Output of a DFT surrogate for real and hypothetical materials (not calculations).

With ML-HSE06+SOC, we obtain for Zn0.5Mg0.5Se/CdS on InP(110) (remark: this method failed a lab check) an electron barrier from the first layer into the second of -0.80 eV.
With ML-HSE06+SOC, we obtain for the In0.375Ga0.625As0.875Sb0.125/MgSe heterojunction grown on InP(110) (remark: this method failed a lab check) an electron barrier from the first layer into the second of 0.98 eV.
Calculations on InP/Cd0.125Mg0.875S on MgS0.9375Te0.0625(001) with ML-HSE06+SOC (remark: this method failed a lab check) yield an electron barrier from the first layer into the second of 0.67 eV.
With ML-HSE06+SOC, we obtain for Ge/Al0.9375Ga0.0625As0.5Sb0.5 on InP(110) (remark: this method failed a lab check) an electron barrier from the first layer into the second of 0.73 eV.